# Predictions of a model fitted to DFT for known or invented materials

Calculations on V₆Mn₇Mg₁₁O₂₄ (P4̄m2) with ML-r²SCAN+U yield an electron effective mass m* of 0.5 mₑ.